At the ML-r²SCANh level, alumotantite (aluminium tantalate) shows a high-frequency dielectric constant ε∞ of 4.38.
According to ML-DFT (r2SCAN), Ca5Se4S [No. 71] has a high-frequency dielectric constant ε∞ (r2SCAN) of 4.96.
According to ML-hybrid DFT (HSE06), MgFeS3 [No. 2] has a high-frequency dielectric constant ε∞ of 8.8.
At the ML-DFT (r2SCAN) level, Ta2NbSi3N9 [No. 12] shows a high-frequency dielectric constant ε∞ of 7.65.